Learned estimates of DFT results for materials that may not exist (not calculations)

We ran ML-r2SCAN on tetragonal sodium thioarsenate (No. 114) (remark: without LO-TO splitting) and found that its highest optical phonon frequency at Γ is 410 1/cm. When monoclinic CsRbZrO3 (No. 15) is calculated with ML-HSEsol (remark: without LO-TO splitting), the highest optical phonon frequency at Γ is 740 1/cm. We ran ML-HSE06 on tetragonal Li2CuHfS4 (No. 111) (remark: without LO-TO splitting) and found that its highest optical phonon frequency at Γ is 420 1/cm. When monoclinic Fe2MgPdO6 (No. 14) is calculated with ML-r2SCAN (remark: without LO-TO splitting), the highest optical phonon frequency at Γ is 673 1/cm. We ran ML-r2SCAN on monoclinic MgTe3O8 (No. 15) (remark: without LO-TO splitting) and found that its highest optical phonon frequency at Γ is 781 1/cm. We ran ML-r2SCAN on Nb7In6 (R-3m) (remark: without LO-TO splitting) and found that its highest optical phonon frequency at Γ is 254 1/cm. When LiCa2AgO2F2 (C2) is calculated with ML-r2SCAN (remark: without LO-TO splitting), the highest optical phonon frequency at Γ is 555 1/cm. We ran ML-r2SCAN on trigonal LaSiBO5 (No. 144) (remark: without LO-TO splitting) and found that its highest optical phonon frequency at Γ is 1158 1/cm. When cubic scandium pyrogermanate (No. 227) is calculated with ML-r2SCAN (remark: without LO-TO splitting), the highest optical phonon frequency at Γ is 813 1/cm. When RaInOAs (P63mc) is calculated with ML-r2SCAN (remark: without LO-TO splitting), the highest optical phonon frequency at Γ is 524 1/cm. When minium (red lead) is calculated with ML-r2SCANh (remark: without LO-TO splitting), the highest optical phonon frequency at Γ is 575 1/cm. When triclinic Y4ZrCrS9 (No. 1) is calculated with ML-r2SCAN (remark: without LO-TO splitting), the highest optical phonon frequency at Γ is 352 1/cm. We ran ML-r2SCAN on orthorhombic Ra2PO2N2H (No. 62) (remark: without LO-TO splitting) and found that its highest optical phonon frequency at Γ is 2895 1/cm. When trigonal BaLa2Zn2Co4P6 (No. 149) is calculated with ML-r2SCAN (remark: without LO-TO splitting), the highest optical phonon frequency at Γ is 370 1/cm. We ran ML-r2SCAN+U on monoclinic Cu5O8 (No. 12) (remark: without LO-TO splitting) and found that its highest optical phonon frequency at Γ is 728 1/cm. When orthorhombic K2MgSF10 (No. 25) is calculated with ML-r2SCAN (remark: without LO-TO splitting), the highest optical phonon frequency at Γ is 862 1/cm. We ran ML-HSEsol on orthorhombic AsClF2 (No. 40) (remark: without LO-TO splitting) and found that its highest optical phonon frequency at Γ is 678 1/cm. When monoclinic SrAcFeTaO6 (No. 4) is calculated with ML-PBEsol+U (remark: without LO-TO splitting), the highest optical phonon frequency at Γ is 779 1/cm. When Ag2MgSiSe4 (I-4) is calculated with ML-r2SCAN (remark: without LO-TO splitting), the highest optical phonon frequency at Γ is 397 1/cm. When rhombohedral CrTc2Sn4F21 (No. 160) is calculated with ML-r2SCAN+U+rVV10 (remark: without LO-TO splitting), the highest optical phonon frequency at Γ is 663 1/cm. When triclinic Si2Se3 (No. 2) is calculated with ML-r2SCAN+rVV10 (remark: without LO-TO splitting), the highest optical phonon frequency at Γ is 530 1/cm. We ran ML-r2SCAN on CaZnF4 (I4/mcm) (remark: without LO-TO splitting) and found that its highest optical phonon frequency at Γ is 483 1/cm. When Hf2NbIr (P4/mmm) is calculated with ML-r2SCAN (remark: without LO-TO splitting), the highest optical phonon frequency at Γ is 208 1/cm. When orthorhombic CuMnSiS4 (No. 74) is calculated with ML-r2SCAN (remark: without LO-TO splitting), the highest optical phonon frequency at Γ is 437 1/cm. We ran ML-r2SCAN+rVV10 on cubic SrCaS2 (No. 227) (remark: without LO-TO splitting) and found that its highest optical phonon frequency at Γ is 272 1/cm. We ran ML-r2SCAN on Ca2PbSe3O9 (R3m) (remark: without LO-TO splitting) and found that its highest optical phonon frequency at Γ is 844 1/cm. We ran ML-r2SCAN on trigonal Ra3CaTa2O9 (No. 164) (remark: without LO-TO splitting) and found that its highest optical phonon frequency at Γ is 806 1/cm. We ran ML-r2SCAN on pyrite-type iron diselenide (remark: without LO-TO splitting) and found that its highest optical phonon frequency at Γ is 294 1/cm. We ran ML-r2SCAN on trigonal La6Ta2B2W2O23 (No. 156) (remark: without LO-TO splitting) and found that its highest optical phonon frequency at Γ is 1150 1/cm. When K3VO4 (I-42m) is calculated with ML-r2SCAN+rVV10 (remark: without LO-TO splitting), the highest optical phonon frequency at Γ is 832 1/cm. We ran ML-r2SCAN on tetragonal Cs4Ac3ScO8 (No. 140) (remark: without LO-TO splitting) and found that its highest optical phonon frequency at Γ is 578 1/cm. When orthorhombic Y2GeSe4S (No. 57) is calculated with ML-r2SCAN (remark: without LO-TO splitting), the highest optical phonon frequency at Γ is 337 1/cm.